This document contains no calculations or measurements, only machine-learned estimates of what each named method would give. Some random noise has been added.

Property: relaxed adhesion energy (work per area to split the interface, minimized over which surface keeps the impurity); system: Cu(111) bonded to LaGaO3(100) (orthorhombic perovskite structure) with 1.1e15 B atoms per square centimetre in between (remark: this method failed a lab check: a work of adhesion's change between two substrates); ML-estimated r2SCAN+rVV10 value: 1.8 J/m².
For the Cr(110)/Y2O3(110) (bixbyite structure) boundary decorated with S at 1/4 monolayer coverage (remark: this method failed a lab check: a work of adhesion's change between two substrates), ML-estimated r2SCAN+rVV10 gives the interfacial work of separation (both surfaces relaxed, impurity retained by the one that binds it more strongly) as 0.8 J/m².
For the relaxed adhesion energy (work per area to split the interface, minimized over which surface keeps the impurity) of Mo(110)/bixbyite-type Y2O3(110) with a sheet density of 7.6e14 B atoms per cm² between film and substrate (remark: this method failed a lab check: a work of adhesion's change between two substrates), ML-estimated r2SCAN+rVV10 yields 2.1 J/m2.
The relaxed adhesion energy (work per area to split the interface, minimized over which surface keeps the impurity) obtained with ML-estimated r2SCAN for W(110) on Sr-ended cubic perovskite-type SrVO3(001) with a sheet density of 2.3e14 Zr atoms per cm² trapped beneath the film (remark: not checked against measurements) is 0.8 J/m².
For the relaxed work of adhesion for Nb(110) deposited over C at 13.4 atoms per nm² on matlockite-type LaOCl(001) (remark: this method failed a lab check: a work of adhesion's change between two substrates), the ML-estimated r2SCAN+rVV10 value is about 0.7 J/m².
Applied to the Ir(001)/zircon-type ZrSiO4(100) boundary decorated with an amount of S equivalent to 0.38 ML (remark: this method failed a lab check: a work of adhesion's change between two substrates), ML-estimated r2SCAN+rVV10 gives the relaxed work of separation as about 0.4 J/m².
For the Pt(111)/CuAl2-type Ni2B(101) junction incorporating H at 0.71 monolayer coverage (remark: not checked against measurements), the ML-estimated r2SCAN work of separation (relaxed, with the impurity staying on whichever surface gives the lower energy) is about 2.5 J/m2.
In the case of Ag(111) deposited over F at a coverage of 0.93 ML on C49-type TiSi2(111) (remark: not checked against measurements), the relaxed work of adhesion from ML-estimated r2SCAN is about 0.57 J/m2.
Method: ML-estimated r2SCAN; property: interfacial work of separation (both surfaces relaxed, impurity retained by the one that binds it more strongly); structure: an overlayer of Au(111) on B-ended TiB2(0001) (aluminium diboride structure) with 7.2 atoms of Mg per square nanometre at the buried interface (remark: not checked against measurements); value: about 1.9 J/m².
This section concerns the Ru(0001)/lithium niobate-type LiTaO3(10-10) junction incorporating H at 2.1 atoms per nm² (remark: this method failed a lab check: a work of adhesion's change between two substrates), whose impurity-modified work of separation in ML-estimated r2SCAN+rVV10 is 1.2 J/m².
For an interface holding Cl at an areal density of 11.6 nm^-2 between Cd(0001) and LaOBr(001) (matlockite structure) (remark: not checked against measurements), ML-estimated r2SCAN gives the relaxed work of adhesion as 0.18 J/m².
